## Ba$_3$Sr$_2$Zn$_5$P$_5$F$_5$ (C2/m, no. 12)
ML-r2SCAN results
first moment of the normalized phonon density of states: 179 cm^-1